Estimated by a model fitted to DFT

| compound | system | functional | E_bind (isolated defects minus complex) for neutral pair from neutral constituents [eV] |
|---|---|---|---|
| ferroelectric orthorhombic HfO2 | P–Al defect pair (P(Hf)–Al(Hf)) | estimated HSE06 | 4.18 |